Surrogate-model predictions

formula & theory & remark & work of separation W_sep [J m-2] \\
\hline
hexagonal Ru (10-10) on top of trigonal MgBr₂ (0001) & ML-estimated r2SCAN+rVV10 & this method failed a lab check: work of separation & 0.4 \\
tetragonal TlAlF₄ (001) on top of pyrochlore La₂Sn₂O₇ (100) & ML-estimated r2SCAN+rVV10 & - & 1.3 \\
CsCl-type YbIn (110) on top of cubic BP (110) & ML-estimated r2SCAN+rVV10 & this method failed a lab check: work of separation & 2 \\
cubic TiRu (111) on top of tetragonal CoGa₃ (111) & ML-estimated r2SCAN+rVV10 & - & 4.3 \\
Zr (0001)/bismite-type Bi₂O₃ (−101) stack & ML-estimated r2SCAN+rVV10 & this method failed a lab check: a work of adhesion's change between two substrates & 4.1 \\
monoclinic V₂O₅ (001) on top of orthorhombic CaSO₄ (001) & ML-estimated r2SCAN+rVV10 & - & 0.2 \\
tetragonal CuAlSe₂ (110) on top of rutile CoF₂ (100) & ML-estimated r2SCAN+rVV10 & - & 0.8 \\
Ti (0001)/FeB-type HfSi (210) stack & ML-estimated r2SCAN+rVV10 & this method has passed no lab check, and failed one on pairs that react & 3.8 \\
Pd (111)/B-terminated aluminium diboride-type TaB₂ (0001) stack & ML-estimated r2SCAN+rVV10 & this method has passed no lab check, and failed one on pairs that react & 3.9 \\
rhombohedral SrSn₂As₂ (0001) on top of monoclinic In₂Ge₂O₇ (010) & ML-estimated r2SCAN+rVV10 & this method failed a lab check: work of separation & 0.9 \\
tetragonal TaP (001) on top of tetragonal AgGaSe₂ (110) & ML-estimated r2SCAN+rVV10 & this method failed a lab check: work of separation & 2.6 \\
P4/mmm NbRu(110) on P21/m MoTe2(001) & ML-estimated r2SCAN+rVV10 & - & 1.9 \\